Estimated by a model fitted to DFT

Ti₃AlN(110) on top of LiTl(110) | ML-r2SCAN+rVV10 | work of separation: 2.23 J/m²
P6/mmm AlB2(10-11) on Fdd2 Au2O3(100) | ML-r2SCAN+rVV10 (remark: this method failed a lab check: work of separation) | work of separation: 5.2 J/m²
Ga(010) coating on rutile-type GeO₂(110) | ML-r2SCAN+rVV10 (remark: this method failed a lab check: a work of adhesion's change between two substrates) | work of separation: 1.51 J/m²
Ba₃SnO(110) on top of Pa(101) | ML-r2SCAN+rVV10 | work of separation: 1.31 J/m²
Au(110) on top of ScGe(001) | ML-r2SCAN+rVV10 | work of separation: 2.47 J/m²
Ni₃S₂(10-11) on top of Ag₂F(01-11) | ML-r2SCAN+rVV10 | work of separation: 1.12 J/m²
P63/mmc MnAs(10-10) on P6/mmm LaCu2(0001) | ML-r2SCAN+rVV10 | work of separation: 1.97 J/m²
Al₃Sc(111) coating on VSi₂(0001) | ML-r2SCAN+rVV10 (remark: this method has passed no lab check, and failed one on pairs that react) | work of separation: 2.85 J/m²
P6/mmm La10Si8O3(10-10) on P63/mmc Be(0001) | ML-r2SCAN+rVV10 | work of separation: 2.04 J/m²
Ho(0001) on top of CaAgAs(0001) | ML-r2SCAN+rVV10 (remark: this method failed a lab check: work of separation) | work of separation: 1.91 J/m²
Hf₃Si₂(100) on top of Fe(110) | ML-r2SCAN+rVV10 | work of separation: 3.93 J/m²
Sb(0001) coating on brookite-type TiO₂(110) | ML-r2SCAN+rVV10 (remark: this method failed a lab check: a work of adhesion's change between two substrates) | work of separation: 0.34 J/m²
Os(0001) on top of Ti₃O(0001) | ML-r2SCAN+rVV10 | work of separation: 6.29 J/m²
Ru(0001) on top of FeSn(10-10) | ML-r2SCAN+rVV10 | work of separation: 3.22 J/m²
Na(110) on TaC(001) (rock salt structure) | ML-r2SCAN+rVV10 (remark: this method has passed no lab check, and failed one on pairs that react) | work of separation: 0.93 J/m²
Pm-3n Mo3Ga(110) on P3121 GeO2(10-11) | ML-r2SCAN+rVV10 (remark: this method failed a lab check: work of separation) | work of separation: 3.15 J/m²
I4/mmm NbGa3(101) on P63/mmc Sr(0001) | ML-r2SCAN+rVV10 | work of separation: 2 J/m²
Fd-3m SrPd2(100) on Fm-3m LiF(100) | ML-r2SCAN+rVV10 (remark: this method failed a lab check: work of separation) | work of separation: 0.54 J/m²
V₃B₂(100) on top of SnF₃(110) | ML-r2SCAN+rVV10 (remark: this method failed a lab check: work of separation) | work of separation: 2.67 J/m²
NdS(100) on top of IrP₃(100) | ML-r2SCAN+rVV10 (remark: this method failed a lab check: work of separation) | work of separation: 1.79 J/m²
Pm-3m NbIr3(110) on P4/mbm YB4(100) | ML-r2SCAN+rVV10 | work of separation: 4.34 J/m²
R-3m Bi(0001) on Fddd TiGe2(010) | ML-r2SCAN+rVV10 | work of separation: 0.74 J/m²
Co₂MnSi(111) on top of Li(100) | ML-r2SCAN+rVV10 | work of separation: 2.64 J/m²
tetragonal MoO₂(001) on top of TaO₂(100) | ML-r2SCAN+rVV10 | work of separation: 1.38 J/m²
NiO(100) on top of CaHCl(001) | ML-r2SCAN+rVV10 | work of separation: 0.43 J/m²
I4/mmm Gd2BiO2(001) on P42/n Zr3Ge(100) | ML-r2SCAN+rVV10 | work of separation: 2.91 J/m²
TaB₂(10-11) on top of ZrW₂(110) | ML-r2SCAN+rVV10 | work of separation: 4.59 J/m²
Pmmn TaNi3(010) on I-43d Cu15Si4(100) | ML-r2SCAN+rVV10 | work of separation: 4.29 J/m²
Ibam Ti6Ge5(110) on Im-3m Nb(100) | ML-r2SCAN+rVV10 | work of separation: 4.15 J/m²
P-3m1 Co2AlSi2(01-11) on P63/mmc Ta3AlC2(0001) | ML-r2SCAN+rVV10 | work of separation: 4.5 J/m²
PbZrO₃(001) on top of LaCuO₂(01-12) | ML-r2SCAN+rVV10 | work of separation: 1.33 J/m²
Zr₃AlN(001) on top of Os(10-10) | ML-r2SCAN+rVV10 | work of separation: 4.57 J/m²